Output of a DFT surrogate for known or invented materials (not calculations):

ML-r²SCAN gives melt-quenched amorphous Sr0.54Si0.29La0.17O1.052N0.215 (remark: a learned potential made the glass) a formation energy of -2.83 eV/atom.
ML-r²SCAN+rVV10 with HSE06 band edges predicts that Mn_Ta in TaNaTe2 (space group P63/mmc) (optimal growth conditions for forming the defect) (remark: further charges may be stable) has a formation energy with Fermi level in mid gap of 0.68 eV.